Machine-learning estimates, not calculations

surrogate HSE06 run on 4H-SiC [P63mc, hexagonal], nearest-neighbor P_C–Cu_i pair (remark: shallow levels aren't counted) finished: E(0/+2) - E_VBM = 2.13 eV